# Predictions of a model fitted to DFT for possibly hypothetical materials (not calculations)

Compound & Theory & Remark & E_form [eV/atom] \\
\hline
amorphous Zn45In35Al20 oxide & ML-r²SCAN+rVV10 & a learned potential made the glass & -2.0 \\